Estimates for ideal, clean interfaces

With estimated r²SCAN+rVV10, we obtain for an Ir₃Si(001) (I4/mcm)/MgSc₂S₄(100) (Fd3̄m) stack (remark: this method failed a lab check: work of separation) a work of interfacial separation of 1.94 J/m2.
With estimated r²SCAN+rVV10, we obtain for a K₃Sb(0001) (P6₃/mmc)/Ga₄GeO₈(201̄) (C2/m) stack a work of interfacial separation of 0.78 J/m2.
Calculations on Cmcm ZrSi2(021) on P63/mmc Ru(10-11) with estimated r²SCAN+rVV10 yield a work of interfacial separation of 4.84 J/m2.
With estimated r²SCAN+rVV10, we obtain for a PtSn(101̄0) (P6₃/mmc)/CoSn₂(101) (I4/mcm) stack a work of interfacial separation of 1.5 J/m2.
Calculations on the Sr(111)/C49-type ZrSi₂(001) interface with estimated r²SCAN+rVV10 (remark: this method has passed no lab check, and failed one on pairs that react) yield a work of separation (WoS) of 1.55 J/m2.
With estimated r²SCAN+rVV10, we obtain for Pm-3m VIr3(100) on P42/mnm TiO2(110) (remark: this method failed a lab check: work of separation) a work of interfacial separation of 2.2 J/m2.
With estimated r²SCAN+rVV10, we obtain for TiN(001) on LiGaO2(010) (β-NaFeO2 structure) (remark: this method failed a lab check: a work of adhesion's change between two substrates) a work of separation (WoS) of 1.32 J/m2.
With estimated r²SCAN+rVV10, we obtain for Pm-3m ScAl3(110) on Ima2 Sr2In2O5(100) (remark: this method failed a lab check: work of separation) a work of interfacial separation of 3.49 J/m2.
Calculations on a Pd(111) (Fm3̄m)/CaF₂(111) (Fm3̄m) stack with estimated r²SCAN+rVV10 (remark: this method failed a lab check: work of separation) yield a work of interfacial separation of 0.55 J/m2.
Calculations on Pm-3m HoHg(110) on Pm-3m PrB6(111) with estimated r²SCAN+rVV10 yield a work of interfacial separation of 2.09 J/m2.
With estimated r²SCAN+rVV10, we obtain for an Ag₂BaSnSe₄(001) (I222)/SnSb₂Te₄(0001) (R3̄m) stack a work of interfacial separation of 0.25 J/m2.
Calculations on Fd-3m NdPt2(111) on I4/mmm TiH2(101) with estimated r²SCAN+rVV10 yield a work of interfacial separation of 2.48 J/m2.
With estimated r²SCAN+rVV10, we obtain for a WO₃(001) (P4/nmm)/CaCN₂(011̄2) (R3̄m) stack a work of interfacial separation of 0.49 J/m2.
Calculations on In(101) on La2SiO5(100) (X1 oxyorthosilicate structure) with estimated r²SCAN+rVV10 (remark: this method failed a lab check: a work of adhesion's change between two substrates) yield a work of separation (WoS) of 0.73 J/m2.
With estimated r²SCAN+rVV10, we obtain for I4/mcm Fe2B(001) on Fm-3m YH2(110) a work of interfacial separation of 2.57 J/m2.
With estimated r²SCAN+rVV10, we obtain for Fd-3m HfW2(110) on Fd-3m YIr2(110) a work of interfacial separation of 6.26 J/m2.
With estimated r²SCAN+rVV10, we obtain for a Zn₂V₂O₇(110) (C2/m)/LiCl(100) (Fm3̄m) stack a work of interfacial separation of 0.3 J/m2.
Calculations on a TaS₂(0001) (P6₃/mmc)/LaPd₃(111) (Pm3̄m) stack with estimated r²SCAN+rVV10 yield a work of interfacial separation of 1.89 J/m2.
With estimated r²SCAN+rVV10, we obtain for a MoB₂(101̄1) (R3̄m)/Nb₃B₄(001) (Immm) stack a work of interfacial separation of 4.7 J/m2.
With estimated r²SCAN+rVV10, we obtain for a MgB₂(101̄0) (P6/mmm)/CuNbO₃(110) (C2/m) stack (remark: this method failed a lab check: work of separation) a work of interfacial separation of 2.81 J/m2.
Calculations on the Sc(0001)/fluorite-type NiSi₂(111) interface with estimated r²SCAN+rVV10 (remark: this method has passed no lab check, and failed one on pairs that react) yield a work of separation (WoS) of 3.45 J/m2.
With estimated r²SCAN+rVV10, we obtain for a LaCuO₃(011̄2) (R3̄c)/AgAuF₄(100) (I4/mcm) stack (remark: this method failed a lab check: work of separation) a work of interfacial separation of 1.73 J/m2.
With estimated r²SCAN+rVV10, we obtain for an Al(111) (Fm3̄m)/CrB₄(001) (Pnnm) stack a work of interfacial separation of 3.22 J/m2.
With estimated r²SCAN+rVV10, we obtain for a Hf₃Te₂(001) (I4/mmm)/PdCoO₂(0001) (R3̄m) stack a work of interfacial separation of 2.21 J/m2.